Machine-learning estimates, not calculations

ML-predicted HSE06 run on monoclinic gallium sesquioxide, copper in an interstitial position adjacent to tungsten on the gallium site finished: association energy for (W_Ga-Cuᵢ) (q = +2) from W_Ga (q = +1) + Cuᵢ (q = +1) (energy cost of separating the pair) = -0.05 eV
ML-predicted HSE06 run on monoclinic hafnium(IV) oxide (space group P2₁/c), sodium in an interstitial position adjacent to tin on the hafnium site finished: association energy for (Sn_Hf-Naᵢ) (q = -1) from Sn_Hf (q = -2) + Naᵢ (q = +1) (energy cost of separating the pair) = 0.75 eV
ML-estimated HSE06 run on h-boron nitride (space group P6₃/mmc), niobium on the boron site adjacent to indium on the boron site finished: association energy for EF at the VBM (energy cost of separating the pair) = 0.3 eV
surrogate HSE06 run on cubic Y2O3 (space group Ia-3), Si on Y's site next to W on Y's site finished: association energy for neutral pair from neutral constituents (energy cost of separating the pair) = 1.35 eV
surrogate HSE06 run on wurtzite zinc monoxide (space group P6₃mc), nickel in an interstitial position adjacent to yttrium on the zinc site finished: association energy for (Y_Zn-Niᵢ) (q = +1) from Y_Zn (q = +1) + Niᵢ (q = 0) (energy cost of separating the pair) = 0.11 eV
ML-HSE06 run on CuAu-I ordered In₀.₅Ga₀.₅As, oxygen on the arsenic site adjacent to beryllium on the gallium site, ordered alloy structure finished: association energy for EF at the VBM (energy cost of separating the pair) = 0.59 eV
ML-predicted HSE06 run on zinc-blende gallium monoarsenide (space group F4̄3m), manganese in an interstitial position adjacent to an arsenic vacancy finished: association energy for EF at midgap (energy cost of separating the pair) = 1.6 eV
ML-HSE06 run on diamond cubic Si (space group Fd-3m), Pt on Si's site next to interstitial Ni finished: association energy for (Pt_Si-Niᵢ) (q = +1) from Pt_Si (q = +1) + Niᵢ (q = 0) (energy cost of separating the pair) = 0.39 eV
estimated HSE06 run on monoclinic zirconium(IV) oxide, tin on the zirconium site adjacent to niobium on the zirconium site finished: association energy for Fermi level at the host's own trapped hole's level (energy cost of separating the pair) = -0.04 eV
estimated HSE06 run on 2H-tungsten(IV) sulfide (space group P6₃/mmc), tungsten self-interstitial adjacent to yttrium on the tungsten site finished: association energy for EF at midgap (energy cost of separating the pair) = 2.5 eV
estimated HSE06 run on anatase titanium(IV) oxide, nitrogen on the oxygen site adjacent to copper on the titanium site finished: association energy for EF at the CBM (energy cost of separating the pair) = -0.13 eV
estimated HSE06 run on 4H-carborundum, carbon self-interstitial adjacent to lithium on the silicon site finished: association energy for neutral pair from neutral constituents (energy cost of separating the pair) = 4.9 eV
ML-predicted HSE06 run on monoclinic InGaZnO₄ (indium gallium zinc oxide) (space group P2/m), tin on the zinc site adjacent to calcium on the zinc site, ordered alloy structure finished: association energy for EF at midgap (energy cost of separating the pair) = 0.07 eV
ML-estimated HSE06 run on α-quartz silicon(IV) oxide (space group P3₂21), hydrogen in an interstitial position adjacent to aluminum on the silicon site finished: association energy for neutral pair from neutral constituents (energy cost of separating the pair) = 5.93 eV
estimated HSE06 run on 2H-tungsten(IV) selenide, rhenium on the tungsten site adjacent to gallium on the tungsten site finished: association energy for (Ga_W-Re_W) (q = 0) from Ga_W (q = -1) + Re_W (q = +1) (energy cost of separating the pair) = 0.45 eV
ML-predicted HSE06 run on wurtzite AlN (space group P63mc), P on Al's site next to Y on Al's site finished: association energy for neutral pair from neutral constituents (energy cost of separating the pair) = 0.57 eV
ML-predicted HSE06 run on theta-Al2O3 (space group C2/m), F on O's site next to Se on O's site finished: association energy for EF at midgap (energy cost of separating the pair) = 0.31 eV
ML-HSE06 run on sinoite (disilicon dinitride oxide), tin on the silicon site adjacent to phosphorus on the nitrogen site finished: association energy for neutral pair from neutral constituents (energy cost of separating the pair) = 0.35 eV
ML-estimated HSE06 run on diamond-cubic germanium (space group Fd3̄m), substitutional sulfur adjacent to substitutional copper finished: association energy for (Cu_Ge-S_Ge) (q = -1) from Cu_Ge (q = -1) + S_Ge (q = 0) (energy cost of separating the pair) = 1.89 eV
ML-estimated HSE06 run on monoclinic ordered Hf₀.₅Zr₀.₅O₂ (space group Pc), tungsten on the hafnium site adjacent to potassium on the zirconium site, ordered alloy structure finished: association energy for (K_Zr-W_Hf) (q = -4) from K_Zr (q = -3) + W_Hf (q = -1) (energy cost of separating the pair) = -0.17 eV
ML-estimated HSE06 run on 2H-MoS2 (space group P63/mmc), Ga on Mo's site next to N on S's site finished: association energy for (Ga_Mo-N_S) (q = 0) from Ga_Mo (q = 0) + N_S (q = 0) (energy cost of separating the pair) = 0.35 eV
surrogate HSE06 run on bixbyite diindium trioxide (space group Ia3̄), oxygen self-interstitial adjacent to sulfur on the oxygen site finished: association energy for (S_O-Oᵢ) (q = +2) from S_O (q = +2) + Oᵢ (q = 0) (energy cost of separating the pair) = 1.98 eV
estimated HSE06 run on zinc-blende InP (space group F-43m), Cl on P's site next to interstitial O finished: association energy for (Cl_P-Oᵢ) (q = +2) from Cl_P (q = +2) + Oᵢ (q = 0) (energy cost of separating the pair) = 0.23 eV
ML-predicted HSE06 run on tetragonal germanium(IV) oxide, lithium in an interstitial position adjacent to titanium on the germanium site finished: association energy for EF at the VBM (energy cost of separating the pair) = 0.07 eV
ML-estimated HSE06 run on cubic gallium(III) antimonide, tantalum on the gallium site adjacent to beryllium on the gallium site finished: association energy for EF at the VBM (energy cost of separating the pair) = 0.03 eV
ML-estimated HSE06 run on beta-trisilicon tetranitride (space group P6₃/m), zirconium on the silicon site adjacent to strontium on the silicon site finished: association energy for (Sr_Si-Zr_Si) (q = 0) from Sr_Si (q = 0) + Zr_Si (q = 0) (energy cost of separating the pair) = 0.65 eV
ML-HSE06 run on diamond (carbon), substitutional oxygen adjacent to substitutional nitrogen finished: association energy for neutral pair from neutral constituents (energy cost of separating the pair) = 3.74 eV
ML-HSE06 run on zinc-blende Si₀.₅Ge₀.₅ (space group F4̄3m), scandium on the germanium site adjacent to hafnium on the silicon site, ordered alloy structure finished: association energy for (Hf_Si-Sc_Ge) (q = 0) from Hf_Si (q = 0) + Sc_Ge (q = -1) + h⁺ (energy cost of separating the pair) = 0.24 eV
ML-estimated HSE06 run on alpha-gallium mononitride, fluorine in an interstitial position adjacent to carbon on the nitrogen site finished: association energy for neutral pair from neutral constituents (energy cost of separating the pair) = 1.78 eV
ML-HSE06 run on zinc-blende GaP (space group F-43m), Cl on P's site next to Cl on P's site finished: association energy for neutral pair from neutral constituents (energy cost of separating the pair) = 0.69 eV
estimated HSE06 run on rhombohedral perovskite lanthanum aluminium oxide, antimony on the lanthanum site adjacent to gallium on the oxygen site finished: association energy for (Ga_O-Sb_La) (q = -1) from Ga_O (q = -1) + Sb_La (q = 0) (energy cost of separating the pair) = 1.48 eV